Learned estimates of DFT results (not first-principles results).

ML-r²SCAN gives Gd3Te7 (Cmmm) a r.m.s. Fermi speed of 11.6 ×10⁵ m/s. ML-r²SCAN gives Zr$_{4}$NbB$_{5}$ (I4/mmm, #139) a r.m.s. Fermi speed of 4.27 ×10⁵ m/s. ML-r²SCAN gives Sr3PdPt6Si2 (R-3m) a r.m.s. Fermi speed of 5.54 ×10⁵ m/s. ML-r²SCAN gives Cu$_{16}$Cl$_{3}$F$_{21}$ (I4/m, #87) a r.m.s. Fermi speed of 0.629 ×10⁵ m/s. ML-r²SCAN predicts that Mg$_{8}$Cu$_{2}$Ni (Immm, #71) has a r.m.s. Fermi speed of 8.2 ×10⁵ m/s. ML-r²SCAN predicts that Zn$_{3}$Au$_{12}$Tl (P4/mmm, #123) has a r.m.s. Fermi speed of 9.8 ×10⁵ m/s. ML-r²SCAN predicts that Tm6FeGe2 (P-62m) has a r.m.s. Fermi speed of 2.37 ×10⁵ m/s. ML-r²SCAN gives Y$_{2}$MnNiGe$_{4}$ (Amm2, #38) a r.m.s. Fermi speed of 3.14 ×10⁵ m/s. ML-r²SCAN predicts that Ca10Ti9Fe2Ge2Pd8 (Cmmm) has a r.m.s. Fermi speed of 2.44 ×10⁵ m/s. ML-r²SCAN gives Mg$_{6}$AgZn$_{5}$ (Cmmm, #65) a r.m.s. Fermi speed of 11.6 ×10⁵ m/s. ML-r²SCAN gives In$_{2}$Pr$_{2}$Mg$_{3}$ (Cmmm, #65) a r.m.s. Fermi speed of 4.48 ×10⁵ m/s. ML-r²SCAN gives ScCuZn$_{2}$ (F$\bar{4}$3m, #216) a r.m.s. Fermi speed of 6.50 ×10⁵ m/s.